Surrogate-model predictions

1. R-3m RbYS2(10-14) on P212121 As2O5(100): ML-predicted r2SCAN+rVV10 work of separation W_sep 1.5 J/m2
2. 6H SiC(10-10) with an AlB2(0001) overlayer: ML-predicted r2SCAN+rVV10 (remark: this method failed a lab check: work of separation) work of separation W_sep 3.6 J/m2
3. Fm-3m HgPo(100) on P-6m2 WC(10-10): ML-predicted r2SCAN+rVV10 work of separation W_sep 1.4 J/m2
4. CaZnF4(001) with a GdTaO4(001) overlayer: ML-predicted r2SCAN+rVV10 work of separation W_sep 1.7 J/m2
5. ZnSe(110) with a TiSi(001) overlayer: ML-predicted r2SCAN+rVV10 (remark: this method failed a lab check: work of separation) work of separation W_sep 0.8 J/m2
6. CaAg(010) with a Sn(100) overlayer: ML-predicted r2SCAN+rVV10 work of separation W_sep 1.5 J/m2
7. cubic CuI(110) with an AgLaOS(102) overlayer: ML-predicted r2SCAN+rVV10 work of separation W_sep 0.6 J/m2
8. R-3m MoB2(10-11) on Cmcm NiB(010): ML-predicted r2SCAN+rVV10 work of separation W_sep 4 J/m2
9. Fd-3m LaRh2(110) on P63/mmc Ti(10-11): ML-predicted r2SCAN+rVV10 work of separation W_sep 4.5 J/m2
10. Mo(110)/NaTaO3(010) interface: ML-predicted r2SCAN+rVV10 (remark: this method failed a lab check: a work of adhesion's change between two substrates) work of separation W_sep 0.9 J/m2
11. Pnma Ca2Ge(100) on R-3c AlF3(10-11): ML-predicted r2SCAN+rVV10 work of separation W_sep 1.1 J/m2
12. SrPo(100) with a Pd7Se2(10-1) overlayer: ML-predicted r2SCAN+rVV10 (remark: this method failed a lab check: work of separation) work of separation W_sep 1.2 J/m2
13. ThOSe(001) with a BiSe2(100) overlayer: ML-predicted r2SCAN+rVV10 work of separation W_sep 0.5 J/m2
14. P63/mmc Mo2GaC(10-10) on Imma Zn2SnO4(001) [spinel (100)]: ML-predicted r2SCAN+rVV10 (remark: this method failed a lab check: work of separation) work of separation W_sep 1.4 J/m2
15. TaSi2(10-10) with a NbGa3(101) overlayer: ML-predicted r2SCAN+rVV10 work of separation W_sep 3.1 J/m2
16. K2MgH4(001) with a BaH2(100) overlayer: ML-predicted r2SCAN+rVV10 work of separation W_sep 0.5 J/m2